compound  space group  case  functional  remark  result
BeLa2(Te3O8)(TeO3)2  C2/c  -  ML-r²SCAN  -  B$_0$ 47.7 GPa
Y$_2$AlGe$_2$  P4/mbm, tetragonal  -  ML-r²SCAN  -  bulk resistivity at room temperature 39.8 μΩ cm
InAs  F-43m  In and As on each other's sites, charge: 0  ML-r2SCAN+rVV10  -  close anti-site pair energy 2.91 eV
Sr$_2$PtTeO$_6$  C2/m, monoclinic  -  ML-r2SCANh  -  formation energy per atom -1.94 eV/atom
Mg$_5$Hg$_5$Te$_6$Se$_4$ (0 1 $\bar{1}$) surface  P$\bar{1}$, triclinic  -  ML-r2SCAN+rVV10  -  ionization potential (IP) 5.64 eV
Ima2 Ba2In2O5(100) on Pm-3m Na3OCl(100)  -  -  ML-r2SCAN+rVV10 with HSE06 band edges  -  ΔE$_v$ (film relative to the substrate) 1.44 eV
amorphous Al41Hf40La19 oxynitride with 14% N  -  -  ML-r²SCAN  a learned potential made the glass  low-frequency dielectric constant 16.9
LiTiPtAl  Cm, monoclinic  lanthanum at the aluminum position  ML-DD-RSH-CAM  further charges may be stable  (+/0) charge transition level above the VBM 0.03 eV
monolayer GeSe contacted by ZrSiS  -  -  ML-r2SCAN+rVV10  -  unrelaxed work of adhesion 0.36 J m-2
TlBaGaO$_4$  Imma, orthorhombic  -  ML-HSE06  -  predicted energy gap 2.13 eV
MnAg  P4/mmm, tetragonal  neutral manganese vacancy, Mn-rich  ML-r²SCAN  -  defect formation enthalpy ΔH$_f$ 1.06 eV
Al$_{0.5625}$In$_{0.4375}$As–Ga$_{0.9375}$Al$_{0.0625}$As heterointerface, pseudomorphic on GaAs(110)  -  -  ML-HSE06 + spin-orbit coupling  this method failed a lab check  ΔE$_v$ (first layer relative to the second layer) -0.07 eV
a-S$_{73}$Ga$_{17}$Si$_{10}$  -  -  ML-r2SCAN+D3  a learned potential made the glass  predicted band gap excluding tail states 2.01 eV
Fm-3m HfN(100) on Fddd Ag2SO4(011)  -  -  ML-r2SCAN+rVV10 with HSE06 band edges  this method failed a lab check  Schottky barrier height for electrons 0.34 eV
RbAu$_2$Ir (1 0 0) surface  Pnma, orthorhombic  -  ML-r²SCAN  -  WF 2.56 eV
TiVIn4Te6ClO22  C2/m  -  ML-r²SCAN  -  effective mass of holes 5.9 m_e
CaSeO$_4$  P6$_4$22, hexagonal  -  ML-r²SCAN  -  effective mass of holes 5.2 m_e
Pa2HfO7  R-3m  -  ML-r²SCAN  -  electron effective mass 7.4 m_e
Ta$_5$Cu$_3$Ni$_2$O$_{15}$F$_5$ (0 1 0) surface  P$\bar{1}$, triclinic  from the bulk band edges  ML-r²SCAN  -  ionization potential (IP) 6.92 eV
Ag2Al2Se3S  C2  N on S's site  an ML model of the study of a defect (r2SCAN, against HSE06's band edges)  further charges may be stable  ΔH$_f$ of the defect at E$_F$ = E$_{VBM}$ + E$_g$/2 in its most favorable growth limit 1.98 eV
BaPd$_3$Ag$_2$ (21$\bar{3}$2) surface  P6/mmm, hexagonal  -  ML-r²SCAN  -  WF 3.72 eV
I41/amd TiO2(101) on C2221 BaNb2O6(010)  -  -  ML-r2SCAN+rVV10 with HSE06 band edges  -  ΔE$_v$ (film relative to the substrate) 0.11 eV
AlGaN$_2$(100) [Pmc2$_1$] [wurtzite (11-20)]/ThO$_2$(110) [Fm$\bar{3}$m] heterojunction  -  -  ML-r2SCAN+rVV10 with HSE06 band edges  -  ΔE$_v$ (film relative to the substrate) 1.89 eV
Nb(110) on Ti2N(111) (anti-rutile structure)  -  -  ML-r2SCAN+rVV10  this method failed a lab check  interfacial work of separation 3.59 J m-2